Values estimated by a neural network (not calculations):

Compound	Symmetry	System	Method	Remark	Result
CoS	P6$_3$mc	-	ML-HSE06+D3	-	estimated electronic band gap 2.36 eV
rhombohedral CaGa$_2$As$_2$(10$\bar{1}$4) covered by rhombohedral CaPdF$_6$(01$\bar{1}$2)	-	-	ML-r²SCAN+rVV10 with HSE06 band edges	-	band offset VBM(CaPdF$_6$) − VBM(CaGa$_2$As$_2$) -4.07 eV
MgS/Al$_{0.3125}$In$_{0.6875}$As heterojunction, (110) orientation, at the in-plane lattice constant of AlP$_{0.3125}$Sb$_{0.6875}$	-	-	ML-HSE06 + spin-orbit coupling	this method failed a lab check	band offset VBM(MgS) − VBM(In$_{0.6875}$Al$_{0.3125}$As) -2.13 eV
Ca$_3$As$_2$O$_8$(0001) [R$\bar{3}$m] covered by orthorhombic BaB$_2$Se$_6$(001)	-	-	ML-r²SCAN+rVV10 with HSE06 band edges	-	band offset VBM(BaB$_2$Se$_6$) − VBM(Ca$_3$As$_2$O$_8$) 0.74 eV
Mg5Zr2Ti4N11	C2/m	-	ML-r2SCAN	-	intraband plasma frequency 2.78 eV
hexagonal ZnO(11$\bar{2}$0) covered by PbFCl-type CaHBr(001)	-	-	ML-r²SCAN+rVV10 with HSE06 band edges	-	band offset VBM(CaHBr) − VBM(ZnO) -0.55 eV
CuK$_2$P$_4$O$_{12}$	I4/mcm	-	ML-r2SCAN	-	ΔH$_f$ -2.24 eV/atom
Ca$_6$Se$_5$S	C2/m	(20$\bar{1}$) slab	ML-r2SCAN	-	E$_{surf}$ 0.59 J m-2
Ti$_3$Sc$_3$ZrCa$_7$	P6$_3$/mmc	-	ML-r2SCAN	-	shear elastic modulus 17.8 GPa
F-43m CuCl(110) on P42/mnm MgF2(110)	-	-	ML-r²SCAN+rVV10	this method failed a lab check	ideal work of separation 0.31 J m-2
As$_{84}$Ge$_{16}$ glass	-	-	an ML model of a learned potential	-	density 4.62 g/cm³
CsSmC$_2$O$_6$	C2/c	N-on-O substitution	ML-HSE06	further charges may be stable; 4f levels left out	ε(+1/0) − E$_v$ 0.50 eV
AlSb$_{0.375}$As$_{0.625}$/ZnTe$_{0.875}$Se$_{0.125}$ heterojunction, (001) orientation, at the in-plane lattice constant of ZnTe	-	-	ML-HSE06 + spin-orbit coupling	this method failed a lab check	band offset CBM(ZnSe$_{0.125}$Te$_{0.875}$) − CBM(AlAs$_{0.625}$Sb$_{0.375}$) 0.32 eV
Hf$_{0.75}$La$_{0.25}$O$_{0.75}$N$_{0.75}$ glass	-	-	ML-r²SCAN+rVV10	a learned potential made the glass	per-atom formation energy -2.71 eV/atom
K6PtAs2	R-3m	neutral Pt vacancy, Pt-rich	ML-r2SCAN	-	E$_f$ 1.24 eV
La/GaN(0001) contact	-	-	ML-r²SCAN with HSE06 band edges	this method failed a lab check	n-type barrier height 0.54 eV
Zn$_3$RhHf$_2$	P4mm	-	ML-r2SCAN	-	shear elastic modulus 49 GPa
V$_4$GdCeN$_3$	P$\bar{6}$m2	-	ML-r2SCAN	-	intraband plasma frequency 2.47 eV
BaYCo$_2$As$_4$Pt$_2$	P4mm	-	ML-r2SCAN	-	bulk modulus 97 GPa
AgRuMo$_2$O$_8$	C2/m	(131) slab, from the bulk band edges	ML-HSE06	-	VBM depth below vacuum 6.80 eV
hexagonal MoSe$_2$(0001) covered by monoclinic V$_2$O$_5$(001)	-	-	ML-r²SCAN+rVV10 with HSE06 band edges	-	band offset VBM(V$_2$O$_5$) − VBM(MoSe$_2$) -2.38 eV
SnSc$_3$Te$_2$	P$\bar{3}$m1	-	ML-r²SCAN+rVV10	-	bulk modulus 68 GPa
Al$_{0.6875}$Ga$_{0.3125}$As$_{0.875}$P$_{0.125}$/Hg$_{0.0625}$Mg$_{0.9375}$S$_{0.9375}$Te$_{0.0625}$ heterojunction, (001) orientation, at the in-plane lattice constant of GaP	-	-	ML-HSE06 + spin-orbit coupling	this method failed a lab check	band offset VBM(Al$_{0.6875}$Ga$_{0.3125}$As$_{0.875}$P$_{0.125}$) − VBM(Hg$_{0.0625}$Mg$_{0.9375}$S$_{0.9375}$Te$_{0.0625}$) 1.43 eV
Fm-3m Pt(100) on P-31m SrSb2O6(10-11)	-	-	ML-r²SCAN+rVV10 with HSE06 band edges	this method failed a lab check	n-type barrier height 1.48 eV